Estimates, from a fitted model

# ML-estimated shear modulus [GPa]; ML-estimated enthalpy of formation [eV/atom]; ML-estimated thermal conductivity κ [W/m·K]; ML-estimated volume per atom [Å³]
CsY2Cu3Se5 = 24.6, -1.3, 0.92, 23.9
Ni₂MnZrSb₂ = 52, -0.55, 5.1, 18.26
NiFeBaSb₂ = 28.5, -0.55, 10.1, 23.6
In₀.₆Mg₀.₄ = 15.2, -0.14, 72, 23.7
elemental fluorine = 3.52, -0.22, 2.33, 15.15
P6₃/mmc AlMo₂C = 112, -0.23, 27.7, 12.96
K6ScVCl6O22 = 10.2, -1.1, 1.28, 16.23
RbZn2Se3 = 15.2, -1.0, 1.50, 27.0
RhMnSi = 72, -0.64, 10.5, 13.91
niobium diphosphide = 118, -0.77, 17.0, 15.59
Hf0.99Nb0.01C0.967 = 193, -1.1, 37.0, 12.75
Lu₀.₉₂Ce₀.₀₈Ga = 42.7, -0.66, 10.0, 22.6
AgNiAs = 29.5, -0.12, 13.2, 15.08
V0.885Cr0.1075Al0.0045O0.0018 = 50, -0.04, 22.3, 13.56
Co₃Si₀.₄Ge₀.₆N₂ = 91, -0.22, 6.0, 9.98
Cmc21 Ti2N2S = 85, -1.6, 7.4, 12.39
Cu₃Al = 44.8, -0.18, 151, 12.40
InGa₂ = 13.8, -0.02, 56, 21.3
AgYbK₂As₂ = 17.6, -0.77, 1.45, 27.5
Ba₀.₅₄La₀.₄₆B₆ = 150, -0.47, 39.3, 10.49
CaFe₂O₇Tm₂ = 78, -3.0, 3.76, 11.68
Ga₂AlTa₃ = 96, -0.34, 13.5, 16.19
AgFeC6Br3O3 = 7.2, -0.33, 1.80, 20.9
CoNi₄Dy = 68, -0.30, 34.4, 13.56
Nb0.95Cr0.05C0.964 = 195, -0.68, 42.0, 11.10
BeBa₂Sb₂ = 19.8, -0.9, 1.25, 33.9
GaScHo = 37.5, -0.59, 6.4, 23.5
Ni5Pd3 = 66, -0.04, 111, 12.48
Bi0.03Sb0.97 = 21.8, -0.04, 13.9, 30.6
AsBi = 21.1, -0.04, 6.3, 28.1
Cu₀.₈₂Sb₀.₁₈ = 37.6, 0.00, 42.7, 13.83
Gd4Zr5O16 = 88, -3.8, 2.01, 13.32